These calculated values have been blurred a little, so none is exact.

The predicted binding energy (positive if they attract) (between neutral defects) for O on As's site next to a vacancy of Al in zinc-blende AlAs (F-43m) (remark: v_Al can rearrange into a lower defect), using approximate HSE06, is 2.60 eV.
Property: transition level below conduction band (+3/+2); system: C on the O site in α-Al2O3 (R-3c); approximate HSE06 value: about 6.0 eV.
With the approximate r²SCAN functional, the lowest energy found relative to the nearest pair (charge +2, 4.36 Å apart) for the complex formed by P on the C site and N on the C site in 4H-SiC works out to -0.37 eV.
The value we adopt for the approximate r²SCAN migration barrier (within the (0 0 1) plane) of C migration by the vacancy mechanism in BeO (P63mc, wurtzite, on O's site, paired with a vacancy of O, charge 0) is 2.84 eV.
Density functional theory with approximate r²SCAN+rVV10 with HSE06 band edges puts the hole barrier from the lower sheet into the upper for the 2D heterostructure In2Se3-tet/CdI2 (remark: this method failed a lab check: barrier for holes) at -0.7 eV.
The approximate r²SCAN+rVV10 with HSE06 band edges value of the electron barrier for monolayer WSi2N4 on Bi(01-12) (remark: this method failed a lab check: a barrier's change between two contacts, against spectra) is about 1.33 eV.
Using approximate HSE06, we find that the transition level above valence band (+5/+3) for the complex formed by F on the O site and C on the O site in monoclinic Ga2O3 (remark: C_O–F_O(+5) may not be converged; the host may rearrange around C_O–F_O(+3)) is about 2.2 eV.
With the approximate r²SCAN functional, the lowest energy found relative to the nearest pair (charge 0, 4.52 Å apart) for the complex formed by a Zn substitutional and a S substitutional in diamond cubic Si (Fd-3m) works out to about 1.42 eV.
In approximate HSE06, the binding energy (positive if they attract) (between neutral defects) associated with the complex formed by a Pt substitutional and a N substitutional in diamond cubic Si (Fd-3m) is 1.2 eV.
Checked the approximate HSE06 partition energy (inside In0.25Ga0.75N less inside GaN) for interstitial Cu at the In0.25Ga0.75N/GaN(0001) interface (2.85×10¹⁴ per cm²) and got -0.47 eV.
The approximate r²SCAN value of the migration barrier (within the (0 0 1) plane) for migration of the Ni interstitial in bulk 2H-MoS2 (charge state 0) is about 1.45 eV.
For the complex formed by Zn on the Al site and Zn on the Al site in sapphire (Al2O3), the binding energy (positive if they attract) (Fermi level at the conduction band's bottom) at the approximate HSE06 level of theory is about -0.52 eV.
Checked the approximate r²SCAN (VASP, relaxed, force limit: 0.01) segregation energy from the bulk for As for Si in plane 3 (site 3, with 4 Si as neighbours) at a contact of amorphous Co0.50Si0.50 on Si, sample 2 and got -0.55 eV.
According to approximate HSE06, the binding energy (positive if they attract) (between neutral defects) for Cl on O's site next to a vacancy of O in monoclinic ZrO2 (P21/c) equals 0.60 eV.
The predicted binding energy (positive if they attract) (Ba_Hf(-2) + Ti_Hf(0) → Ba_Hf–Ti_Hf(-2)) for the complex formed by Ti on the Hf site and Ba on the Hf site in monoclinic HfO2 (P21/c), using approximate PBE0, is 0.75 eV.
For the complex formed by O on the N site and Ge on the Al site in wurtzite AlN, approximate r²SCAN gives the binding energy (positive if they attract) (Ge_Al(-1) + O_N(+1) → Ge_Al–O_N(0)) as about 2.31 eV.
Modelling In0.5625Ga0.4375As/In0.1875Al0.8125As0.75Sb0.25 on In0.5Ga0.5As(001) with approximate HSE06 with spin–orbit coupling, one finds that the electron barrier from the first layer into the second is about 0.8 eV.
